Machine-learning estimates for known or invented materials (not simulated directly):

When 2L-ThSe₃ is calculated with ML-r²SCAN+rVV10 (remark: this method failed a lab check), the reversible work of separation per unit interface area is 0.28 J/m2. We ran ML-r²SCAN+rVV10 on bilayer HfTiSe4 (remark: this method failed a lab check) and found that its reversible work of separation per unit interface area is 0.31 J/m2. When 2L-CaHI is calculated with ML-r²SCAN+rVV10 (remark: this method failed a lab check), the reversible work of separation per unit interface area is 0.23 J/m2. We ran ML-r²SCAN+rVV10 on BL MgCl₂ (SG #164) (remark: this method failed a lab check) and found that its reversible work of separation per unit interface area is 0.17 J/m2. When 2L-SrSnF₄ is calculated with ML-r²SCAN+rVV10 (remark: this method failed a lab check), the reversible work of separation per unit interface area is 0.33 J/m2. We ran ML-r²SCAN+rVV10 on bilayer CdC4N2F4Cl2 (remark: this method failed a lab check) and found that its reversible work of separation per unit interface area is 0.17 J/m2. We ran ML-r²SCAN+rVV10 on bilayer LaSbTe3 (remark: this method failed a lab check) and found that its reversible work of separation per unit interface area is 0.30 J/m2. We ran ML-r²SCAN+rVV10 on 2L-CoC₂N₂S₂ (remark: this method failed a lab check) and found that its reversible work of separation per unit interface area is 0.22 J/m2. When 2L-Ga₃Pb₂Te₂ is calculated with ML-r²SCAN+rVV10 (remark: this method failed a lab check), the reversible work of separation per unit interface area is 0.33 J/m2. We ran ML-r²SCAN+rVV10 on 2L-FeS(SH) (remark: this method failed a lab check) and found that its reversible work of separation per unit interface area is 0.49 J/m2. We ran ML-r²SCAN+rVV10 on 2L-WO₃ (remark: this method failed a lab check) and found that its reversible work of separation per unit interface area is 0.42 J/m2. When bilayer Ga2Te2Se is calculated with ML-r²SCAN+rVV10 (remark: this method failed a lab check), the reversible work of separation per unit interface area is 0.25 J/m2. We ran ML-r²SCAN+rVV10 on 2L-ThTeS₄ (remark: this method failed a lab check) and found that its reversible work of separation per unit interface area is 0.27 J/m2. When 2L-AlSe₂ is calculated with ML-r²SCAN+rVV10 (remark: this method failed a lab check), the reversible work of separation per unit interface area is 0.29 J/m2. When 2L-Ta₂Te₃ is calculated with ML-r²SCAN+rVV10 (remark: this method failed a lab check), the reversible work of separation per unit interface area is 0.35 J/m2. When 2L-Zr₂P₅ is calculated with ML-r²SCAN+rVV10 (remark: this method failed a lab check), the reversible work of separation per unit interface area is 0.42 J/m2.